YBiHf2O7 (space group Cc)
functional: ML-r2SCAN meta-GGA
conduction-band effective mass: 1.1 m₀

ferroelectric orthorhombic HfO2 (100)/P (010) heterostructure
functional: ML-r2SCAN+rVV10 with HSE06 band edges
valence band offset (HfO2 relative to P): -3.8 eV

Sr3Yb3Si8Ge4N21 (space group P-1, No. 2)
functional: ML-r2SCAN meta-GGA
high-frequency dielectric constant ε∞ (r2SCAN): 4.9

Ba4PoO6 (space group R-3c, No. 167)
functional: ML-HSE06 hybrid DFT
optical dielectric constant: 4.2

Cu2B2SeS3 (space group C2), (100) surface
functional: ML-r2SCAN meta-GGA
surface energy: 0.4 J/m2

HgBeS2 (space group Pmc21, No. 26), Be vacancy hopping, ion charge: 2, path: the easiest
functional: ML-r2SCAN on a learned potential's paths
diffusion energy barrier: 1.4 eV

Ca12P5N2 (space group C2/m, No. 12), (010) face
functional: ML-r2SCAN meta-GGA
r²SCAN adsorption energy of CO: -1.7 eV

SmMgZr2Os8 (space group Cm, No. 8)
functional: ML-r2SCAN meta-GGA
remark: 4f levels left out
predicted bandgap energy: 0.0 eV

Au (001)/GaN (11−20) (wurtzite structure) interface
functional: ML-r2SCAN+rVV10 with HSE06 band edges
Schottky barrier Φn: 1.5 eV

V5Sn2 (space group C2/m, No. 12), (112) face
functional: ML-r2SCAN meta-GGA
E_vac − EF: 4.4 eV

monolayer BiOCl on NiAl(110)
functional: ML-r2SCAN+rVV10
unrelaxed separation energy per unit area: 0.3 J/m2

rocksalt cadmium oxide, Cd interstitial (Cd(i)), growth conditions giving the lowest defect formation energy
functional: ML-r2SCAN with HSE06 band edges
remark: further charges may be stable
formation energy with the Fermi level at midgap: 1.7 eV

CdBeSe2 (space group P-4m2, No. 115), Mg on the Be site (Mg(Be)), growth conditions giving the lowest defect formation energy
functional: ML-r2SCAN+rVV10 with HSE06 band edges
remark: further charges may be stable
formation energy with the Fermi level at midgap: 0.0 eV

BiGaO3 (space group Pna21, No. 33)
functional: ML-r2SCANh
static dielectric constant: 38

junction between β-Al1.5Ga0.5O3 and β-Al0.75In0.25GaO3 on β-Ga2O3(001)
functional: an ML model of a dielectric-dependent hybrid with spin–orbit coupling
remark: this method failed a lab check
valence band offset (β-Al1.5Ga0.5O3 relative to β-Al0.75In0.25GaO3): -0.2 eV

ScF3 (110)/LaTaO4 (100) heterostructure
functional: ML-r2SCAN+rVV10 with HSE06 band edges
valence band offset (ScF3 relative to LaTaO4): -2.6 eV